At the ML-r2SCAN+rVV10 with HSE06 band edges level, Cu(111) on Sr-ended SrZrO3(010) (orthorhombic perovskite structure) shows an n-SBH of 2.11 eV. According to ML-r2SCAN meta-GGA, Ir3Ga6Zn6Ti2Y (space group #1) has an elastic shear modulus of 60 GPa. According to ML-r2SCAN meta-GGA, intermetallic Y2RuZn16 (space group #160) has a bulk modulus B of 101 GPa. At the ML-r2SCAN meta-GGA level, Ti2GePdPt4S12(001) surface (space group #4) shows a surface energy γ of 0.21 J m⁻².